Estimates, from a fitted model

Columns: ML-estimated volume per atom [Å³]; ML-estimated formation enthalpy [eV/atom]; ML-estimated melting point [kelvins]
CaSbOF is 18.54 -2.65 1249
Na2TiSi2H2O8 is 11.54 -2.58 1032
Cu2AsH12C4F5 (P21/c) is 9.99 -0.65 366
Ni5Na2I4S10 is 22.6 -0.48 884
Li6NiBr8 is 21.6 -1.54 794
Ta0.84Mn0.16PtAl is 15.84 -0.76 1896
BeZnSe2 is 19.70 -0.90 1629
TaSiSb is 18.10 -0.41 1956
Sm2Co2O5 is 12.14 -2.66 1912
CuAg2P2O7 is 12.35 -1.69 1024
CdSiSr is 25.7 -0.39 1281
K3NbHCl7O (No. 15) is 24.6 -1.87 613
SrFeGeP3O12 is 12.47 -2.48 1258
GeH2Mg2O5 is 10.47 -2.22 1346
MnH4(FO)2 is 9.27 -1.70 558
NdMo2O9 is 15.70 -2.34 1197